Within ML-r2SCAN meta-GGA, SPtO5 (space group C2/m) is found to have an electronic permittivity by r2SCAN of 4.88.
Within ML-HSE06 hybrid DFT, Mg2Os2O7 (space group I4_122) is found to have an electronic permittivity of 7.18.
Within ML-r2SCAN meta-GGA, B2NP (space group I-42d) is found to have an electronic permittivity by r2SCAN of 6.86.
Within ML-HSE06 hybrid DFT, Na2SiOS2 (space group R-3) is found to have an electronic permittivity of 3.06.
Within ML-r2SCAN and r2SCAN+rVV10, Ga2SnS (space group I-42d) is found to have an electronic permittivity of 13.8.
Within ML-r2SCAN meta-GGA, K2NaYF6 (space group Fm-3m) is found to have an electronic permittivity by r2SCAN of 1.96.
Within ML-r2SCAN+U+rVV10 and PBEsol+U, RbMnBr3 (space group Pnma) is found to have an electronic permittivity of 3.57.
Within ML-r2SCAN meta-GGA, ScAsO4 (space group P3121) is found to have an electronic permittivity of 2.81.
ErZnS2 (space group Pnma) was studied in ML-r2SCAN meta-GGA, where its electronic permittivity equals 7.79.
Within ML-r2SCAN meta-GGA, InNbThO5(ThO3) (space group Pca2_1) is found to have an electronic permittivity of 4.88.
Within ML-r2SCAN meta-GGA, Sr3Ga2O6 (space group P1) is found to have an electronic permittivity of 3.27.
Within ML-HSE06 hybrid DFT, SrCaZrTiO6 (space group F-43m) is found to have an electronic permittivity of 4.45.
SeGa2O4 (space group Fd-3m) was studied in ML-r2SCAN+U and HSE06, where its electronic permittivity equals 4.20.
Within ML-r2SCAN meta-GGA, KCuPtS3 (space group P63/mcm) is found to have an electronic permittivity of 8.5.
Within ML-r2SCAN meta-GGA, LuSiBO5 (space group C2/c) is found to have an electronic permittivity by r2SCAN of 3.28.
(H3O)B(HPO3)2 (space group P6_3mc) was studied in ML-HSE06 hybrid DFT, where its electronic permittivity equals 2.28.